However they are worded, all statements below give machine-learned estimates of the named method's results, not calculations or measurements. Some random noise has been added.

This section concerns an interstitial Pt atom added to the dopant-decorated vacancy TeV in diamond-cubic germanium (remark: all defects neutral), whose stepwise interstitial binding energy in ML-predicted HSE06 hybrid DFT is 3.2 eV.
Question: For a La–F defect pair (La_Si–F_Si) in zinc blende Si0.5Ge0.5 (an ordered alloy), what is the binding energy (energy cost of separating the pair) for neutral defects in ML-predicted HSE06 hybrid DFT? Answer: about 3.06 eV.
The entry for the Co_{i}-H_{F} associate in CaF2 (calcium difluoride) (Fm-3m) records the ML-predicted HSE06 hybrid DFT complex binding energy (neutral defects, positive means attraction) as about 4.8 eV.
At the ML-predicted HSE06 hybrid DFT level, the pairing energy (> 0 is attractive) for neutral pair from neutral constituents for Ga on Sr's site next to interstitial O in tetragonal SrTiO3 (I4/mcm) is 4.1 eV.
If ML-predicted HSE06 hybrid DFT is used for a vacancy of Si next to Mo on Si's site in Si2N2O (Cmc21), the resulting binding energy (positive if they attract) (between neutral defects) is 4.84 eV.
When Pb(001) on ζ-Fe2N-structured Mo2C(111) with 4.8 atoms/nm² of B where the two meet (remark: not checked against measurements) is treated with ML-predicted r2SCAN meta-GGA, the relaxed work of separation (impurity left on the energetically preferred surface) is 1.17 J m-2.
In this work, the binding energy (positive if they attract) (between neutral defects) for interstitial Na next to interstitial Nb in CuAu-I ordered InGaAs2 (P-4m2, an ordered alloy) at the ML-predicted HSE06 hybrid DFT level is 0.4 eV.
